A fitted model's guesses for known or invented materials

When CaLa2O4 (space group I-42d) is calculated with ML-r2SCAN, the vibrational free energy F_vib at T = 600 K is -98 meV/atom.